To the reader: each result here is what a machine-learned model estimates the named functional would give, not a calculation or measurement. Some random noise has been added.

The ML-predicted r²SCAN number for the interface segregation energy (referenced to the dopant inside the semiconductor, negative if the best interface site attracts it) of an interface between PdSi and Si(110) containing an extra B atom between lattice sites (remark: an idealized interface) is -2.8 eV.
Note that the ML-predicted HSE06 interstitial trapping energy (energy before capture minus energy after, neutral charge states throughout) for Ge containing the H interstitial attached to a cluster of four Se substituted next to a vacancy is 0.47 eV.
Within ML-predicted HSE06, the binding energy (positive if they attract) (between neutral defects) for P on Si's site next to interstitial Cu in zinc-blende SiGe (F-43m, an ordered alloy) comes to 0.5 eV.
Turning to the N2Sb2V cluster in diamond cubic elemental silicon (remark: all defects neutral), the ML-predicted HSE06 total cluster binding energy amounts to 8.1 eV.
With exchange and correlation described by ML-predicted HSE06, the binding energy Eb (energy released on pairing) for neutral pair from neutral constituents for a pair made of the niobium interstitial and oxygen substituting for arsenic in zinc-blende AsGa is about 1.84 eV.
Estimated relaxed work of separation for Bi(0001) bonded to PtSi(111) (MnP type) with Cl at a coverage of 1.00 ML in between (remark: this method has passed no lab check, and failed one on pairs that react) (ML-predicted r2SCAN+rVV10): 0.42 J m-2.
In ML-predicted HSE06, the pair binding energy (neutral pair from neutral constituents, isolated defects minus complex) associated with Ca replacing Be next to Ru in an interstitial position in bromellite (beryllium oxide) is 0.7 eV.
Our ML-predicted HSE06 estimate of the pair binding energy (neutral pair from neutral constituents, isolated defects minus complex) for a complex of a Cu interstitial defect and F at a substitutional site in Si (silicon) is about 2.2 eV.
The ML-predicted HSE06 result for the pairing energy (positive = bound) for neutral defects of a Sc interstitial complexed with a Sr substitutional in diamond cubic Si (Fd-3m, no. 227) is about 3.18 eV.
In the case of Pt(111) deposited over C at a dose of 5.0e14 cm^-2 on Li2SiO3(100) (lithium metasilicate type) (remark: this method failed a lab check: a work of adhesion's change between two substrates), the relaxed work of separation (impurity left on the energetically preferred surface) from ML-predicted r2SCAN+rVV10 is 0.50 J m-2.
For reference, the ML-predicted r²SCAN interface segregation energy for substitutional Mg at the interface that Si(001) forms with YRh (relaxed from COD 2310893) (remark: an idealized interface) is -3.15 eV.
Density functional theory with ML-predicted HSE06 puts the E_bind (positive if bound) for neutral pair from neutral constituents for Te at the As position complexed with vanadium at the Ga position in zinc blende AsGa at 0.5 eV.
In the case of the interface between Rh(111) and HfO2(001) (baddeleyite structure) containing an amount of S equivalent to 0.38 ML (remark: this method failed a lab check: a work of adhesion's change between two substrates), the work of separation (relaxed, with the impurity staying on whichever surface gives the lower energy) from ML-predicted r2SCAN+rVV10 is about 0.6 J m-2.
With ML-predicted r2SCAN+rVV10, the relaxed separation energy per unit area for Al(111) bonded to Zr-terminated ZrB2(0001) (aluminium diboride type) with N at a dose of 1.2e15 cm^-2 in between (remark: this method has passed no lab check, and failed one on pairs that react) is 3.47 J m-2.
